Estimates from a network trained on simulations for possibly hypothetical materials (not first-principles results):

We ran ML-r2SCAN on Ba2Zn3SiSn3Ge [P63/mmc] and found that its TD is 244 K.